Estimates, from a fitted model

For each compound: ML-estimated energy gap [electron volts]; ML-estimated volume per atom V₀ [Å³ per atom]; ML-estimated Young modulus [GPa]
NaSP: 2.3 22.5 33
Be3.6F8.4Mo [#139]: 3.9 11.85 77
CeSe0.05O1.95: 3.2 13.49 200
La0.85Eu0.15AsO4: 5.0 13.56 130
Rb2Ga2SiO6: 5.3 15.57 80
Eu2PbSe4: 0.9 27.2 60
Zn0.85Cu0.15OP0.08: 2.8 12.11 100
Li2BaGeO4: 5.6 12.96 110